Approximate values from a learned model for materials that may not exist (not simulated directly).

We ran ML-r2SCAN on the crystalline PtN/a-Al₂O₃ interface (remark: a learned potential made the glass) and found that its unrelaxed W_sep is 1.5 J/m². When Mo3Mn on amorphous SiO2 is calculated with ML-r2SCAN (remark: a learned potential made the glass), the unrelaxed W_sep is 1.8 J/m². We ran ML-r2SCAN on Nb3Pd on amorphous Al2O3 (remark: a learned potential made the glass) and found that its unrelaxed W_sep is 2.2 J/m². We ran ML-r2SCAN on largely disordered LaW on amorphous HfO2 (remark: a learned potential made the glass) and found that its unrelaxed W_sep is 3.5 J/m². We ran ML-r2SCAN on crystalline Cu3Ta on amorphous ZrO2 (remark: a learned potential made the glass) and found that its unrelaxed W_sep is 2.8 J/m². When the Sr₃Cd/a-SiO₂ interface is calculated with ML-r2SCAN (remark: a learned potential made the glass), the unrelaxed W_sep is 2.8 J/m². We ran ML-r2SCAN on the Ni₃Be/a-HfSiO₄ interface (remark: a learned potential made the glass) and found that its unrelaxed W_sep is 1.4 J/m². When Ag3Nb on amorphous HfO2 is calculated with ML-r2SCAN (remark: a learned potential made the glass), the unrelaxed W_sep is 0.7 J/m².